Output of a DFT surrogate for possibly hypothetical materials (not first-principles results):

Within ML-HSE06+SOC, the Al<sub>x</sub>Ga<sub>1−x</sub>As (x = 0.125)/In<sub>0.75</sub>Ga<sub>0.25</sub>As<sub>0.3125</sub>P<sub>0.6875</sub> interface, (001) orientation, at the in-plane lattice constant of GaAs (remark: this method failed a lab check) is found to have a VBM of Al<sub>0.125</sub>Ga<sub>0.875</sub>As relative to In<sub>0.75</sub>Ga<sub>0.25</sub>As<sub>0.3125</sub>P<sub>0.6875</sub> of 0.07 eV.

Within ML-HSE06+SOC, the In<sub>0.0625</sub>Al<sub>0.625</sub>Ga<sub>0.3125</sub>N/In<sub>x</sub>Ga<sub>1−x</sub>N (x = 0.125) interface, (10−10) orientation, at the in-plane lattice constant of ZnO (remark: this method failed a lab check) is found to have a CBM of In<sub>0.125</sub>Ga<sub>0.875</sub>N relative to In<sub>0.0625</sub>Al<sub>0.625</sub>Ga<sub>0.3125</sub>N of -0.73 eV.

Tl<sub>2</sub>Hg<sub>3</sub>I<sub>8</sub>·H<sub>2</sub>O in Cm, No. 8 was studied in ML-HSE06, where its estimated band gap E<sub>g</sub> equals 2.52 eV.

CsTlP<sub>2</sub>Os<sub>2</sub>S<sub>2</sub>O<sub>16</sub> in R3, No. 146 was studied in ML-r2SCAN, where its average LTC at 300 K excluding isotope scattering, from r2SCAN Boltzmann transport calculations equals 0.95 W m-1 K-1.

Pt<sub>4</sub>Hf in P2/m, No. 10 was studied in ML-r2SCAN, where its modulus of elasticity in shear equals 89 GPa.

Within ML-r²SCAN with hybrid band edges, a GaN channel with an Y<sub>0.6</sub>La<sub>0.4</sub>O<sub>1.5</sub> dielectric (remark: a learned potential made the glass; this method failed a lab check) is found to have an electron tunneling barrier of 1.56 eV.

Within an ML model of a learned potential, amorphous Se<sub>82</sub>Sb<sub>18</sub> is found to have a volumetric mass density of 4.69 g cm⁻³.

RuTe<sub>2</sub>Al<sub>4</sub> in Pnma, No. 62 was studied in ML-r2SCAN, where its ħω_p equals 2.07 eV.

Within ML-HSE06+SOC, GaSb/In0.25Al0.1875Ga0.5625Sb on GaSb(110) (remark: this method failed a lab check) is found to have a CBM of In<sub>0.25</sub>Al<sub>0.1875</sub>Ga<sub>0.5625</sub>Sb relative to GaSb of 0.14 eV.

Within ML-r2SCAN, the Pd<sub>2</sub>B/Si(111) interface is found to have an energy per unit interface area of -0.06 J/m2.

amorphous Cu82La18 oxide was studied in ML-r²SCAN+rVV10 (remark: a learned potential made the glass), where its energy of formation ΔE<sub>f</sub> equals -1.62 eV per atom.

Within ML-r²SCAN+rVV10, amorphous Nb63Hf19Ta18 oxide (remark: a learned potential made the glass) is found to have a volumetric mass density of 5.55 g cm⁻³.

Within ML-r²SCAN+rVV10, double-layer KHg<sub>5</sub>Cl<sub>11</sub> (remark: this method failed a lab check) is found to have a work of adhesion (W<sub>ad</sub>) of 0.371 J/m2.

Within ML-r²SCAN+rVV10, rhombohedral Bi(01-12) deposited on cubic Sc<sub>3</sub>InN(110) (remark: this method failed a lab check) is found to have an ideal work of separation (W<sub>sep</sub>) of 1.74 J/m2.

monolayer SnS2 on HfSiS was studied in ML-r²SCAN+rVV10 with HSE06 band edges (remark: this method failed a lab check), where its Schottky barrier to the conduction band equals 0.25 eV.

Within ML-r²SCAN with HSE06 band edges, the HfNi<sub>2</sub>Ga/AlGaN<sub>2</sub>(000-1) interface (remark: this method failed a lab check) is found to have a Schottky barrier to the conduction band of 2.08 eV.